Estimates, from a fitted model

For each compound: ML-estimated formation enthalpy [eV per atom]; ML-estimated shear modulus [GPa]; ML-estimated mean atomic volume [Å³ per atom]; ML-estimated coefficient of linear thermal expansion [ppm/K]
PdCl (palladium monochloride) is -0.47, 12, 20, 25
KSeH is -0.8, 6.7, 26, 29
ruthenium antimonide (RuSb3) is -0.23, 58, 24, 9
F2Sc is -3.7, 41, 12.6, 14
gadolinium yttrium cobalt oxide (Gd0.99Y0.01CoO2.968) is -2.6, 90, 10.5, 10
sodium nickel nitride (NaNiN) is -0.14, 35, 14.6, 22
TeMoO6 is -1.5, 76, 12.3, 9
Rb11NaSmRh3F24 is -2.8, 17, 17.9, 28
barium chromium selenide (BaCrSe4) is -1.1, 12, 28, 15
HoS3Cr is -1.6, 51, 18.3, 11
SeS2 (selenium disulfide) (#61) is 0.02, 7.4, 26, 28
Eu-Al-Bi compound EuAlBi (#12) is -0.67, 24, 30, 16
Mn-Ti-Ga compound Mn2TiGa is -0.39, 68, 14.3, 15
SbAu is -0.05, 18, 23, 15
calcium carbide (Ca2C) is -0.19, 25, 23, 13
Pt-Sn compound Pt10Sn3 is -0.49, 67, 15.9, 11